Estimates, from a fitted model

Columns: ML-estimated volume per atom [Å³]; ML-estimated bulk modulus [gigapascals]; ML-estimated thermal conductivity λ [W m⁻¹ K⁻¹]
LiCa6TiGe4O18 | 13.26, 91, 2.31
CuIn₂Ho | 21.0, 77, 29.6
Sr₇P₆H₄O₂₄ | 12.82, 69, 1.76
AuNi₁₂Pt₃InTb | 13.23, 190, 19.3
AuSBr₀.₉₄F₀.₀₆ | 25.8, 18.6, 0.81
Ti3Ni | 15.33, 125, 8.5
Ba2TaCuO6 | 13.33, 138, 2.98
HSbO3 | 10.26, 93, 8.7
VNd₃SiO₉ | 13.23, 119, 1.73
PbMoSO₆ | 14.00, 45.0, 1.37
MgLi₆Cl₈ | 18.25, 30.8, 1.74
BiCuK₂ | 33.4, 17.3, 1.24
NaAuS | 22.1, 28.6, 1.41
PtHo₂SrO₅ | 13.37, 160, 2.13
Co₄V₂RbBO₁₁ | 12.24, 88, 2.34
Hg₆In₂LaCsSe₁₁ | 29.1, 30.3, 0.335
SrB₂H₁₄O₂ | 9.33, 16.9, 1.80
Li₂Ni₄Ca₉O₁₄ | 11.88, 118, 4.11
H10Cu5Br2O2 | 11.59, 25.8, 1.57
FeO₆Pb₂W | 13.02, 117, 1.59
Sb₃Au₃O₄F₁₀ | 15.14, 28.5, 1.26
Mn₁.₉Ag₀.₁Se₂.₈₅ | 21.4, 44.8, 1.25
As2P2O7 | 13.54, 27.0, 2.87
Ca2LaTaN4 | 16.18, 103, 3.03